A fitted model's guesses for known or invented materials:

ML-r2SCAN+D4 run on Ge2SeO7 (Pmn21), (010) surface finished: ionization potential = 9.01 eV
ML-r²SCAN run on aluminum rhodium fluoride AlRhF6 (R-3), (01-12) slab finished: ionization potential = 8.45 eV
ML-r2SCAN+rVV10 run on NaInS2 (I41/amd), (100) surface finished: ionization potential = 5.64 eV
ML-r²SCAN run on NaLuO2 (P-3m1), (0001) surface finished: ionization potential = 2.21 eV
ML-r²SCAN run on beryllium zirconium iodide BeZrI6 (Cm), (010) slab finished: ionization potential = 6.51 eV
ML-r²SCAN run on Ag2GeS3 (Cmc21), (100) slab finished: ionization potential = 5.90 eV
ML-r²SCAN run on chromium sulfide Cr2S3 (Fddd), (010) slab finished: ionization potential = 5.67 eV
ML-r²SCAN run on magnesium aluminum oxide Mg5Al6O14 (P-1), (100) slab finished: ionization potential = 5.98 eV
ML-r²SCAN run on potassium palladium tin sulfide K2PdSnS4 (I4/mcm), (112) slab finished: ionization potential = 4.82 eV
ML-r2SCAN+rVV10 run on NaIn2PTe2 (I-4m2), (001) surface finished: ionization potential = 3.21 eV
ML-r²SCAN run on ZnSiO3 (C2/c), (010) slab finished: ionization potential = 7.33 eV
ML-r²SCAN run on LiAgFeSnS4 (Pc), (210) slab finished: ionization potential = 5.31 eV